Estimates, from a fitted model

Columns: ML-estimated electron work function [eV]; ML-estimated melting point [K]
La2MgTe4 | 4.49 1500
Rb2Si | 1.63 780